Throughout this document, values are a machine-learned model's estimates of what the named functional would produce, not calculations or measurements. Some random noise has been added.

The table lists the ML-estimated HSE06 pairwise binding energy for the Al-on-Ge substitution as a nearest neighbour of a single Sc atom replacing Ge in SiGe (remark: all defects neutral) as 0.3 eV.
We consider a defect pair in SiGe (F-43m) with the Na interstitial next to a single Sc atom replacing Ge, for which the ML-estimated HSE06 neutral-state binding energy is about 1.8 eV.
In ML-estimated HSE06, the neutral-pair binding energy (positive when the pair is more stable than its separate neutral parts) associated with H occupying one Si site and an interstitial Fe atom in adjacent positions in the SiGe (F-43m) lattice is 2.85 eV.
For the C-on-Ge substitution at the Sr/Ge(001) interface (remark: an idealized interface), the best-site segregation energy at the ML-estimated r2SCAN level of theory is about -0.7 eV.
Within the ML-estimated r2SCAN approximation, the relaxed separation work for Pb(001) on NiSi(011) (MnP structure) with 1.3e15 F atoms per square centimetre between them (remark: not checked against measurements) takes the value 0.2 J/m2.
The short answer is that the ML-estimated HSE06 neutral-state binding energy for an interstitial Zn atom and the Sc-on-Hf substitution on neighbouring sites in hafnon, HfSiO4 is 6.13 eV.
For the defect-pair binding energy for a complex of Hf substituting for Ge and the Cu-on-Ge substitution at nearest-neighbour separation in germanium (remark: all defects neutral), the ML-estimated HSE06 value is 1.1 eV.
For a system consisting of the TiN(001)/NaCl(001) (rock salt structure) boundary decorated with S at 9.0 atoms per nm² (remark: not checked against measurements), the ML-estimated r2SCAN relaxed separation work (lower of the values for leaving the impurity on the film or on the substrate) is 0.2 J/m².
As for Al substituting for Ge at the amorphous Sc0.9Si0.1O1.55/Ge(001) interface (remark: an idealized interface; a learned potential made the glass), the bulk-to-interface transfer energy (dopant energy at the best interface site minus that in the semiconductor) with ML-estimated r2SCAN comes out at -2.0 eV.
For the 1NN complex of a substitutional As atom with the Sr-on-Ge substitution in Ge (Fd-3m) (remark: all defects neutral), ML-estimated HSE06 gives the pairwise binding energy as 1.9 eV.
For one Ta atom in an interstitial position at the plane of contact between amorphous HfO2 and Ge(001) (remark: an idealized interface; a learned potential made the glass), ML-estimated r2SCAN gives the segregation energy per atom (most stable interface position minus a position inside the semiconductor) as -6.4 eV.
This section concerns interstitial Li at the Si(001) face beneath a layer of amorphous TiO2 (remark: an idealized interface; a learned potential made the glass), whose best-site segregation energy in ML-estimated r2SCAN is about -1.82 eV.
Method: ML-estimated HSE06; property: pair stabilization energy (energy saved by combining two neutral defects into a neutral complex); structure: As occupying one Se site and one Ta atom in an interstitial position in adjacent positions in the bulk 2H-WSe2 lattice; value: about 1.83 eV.
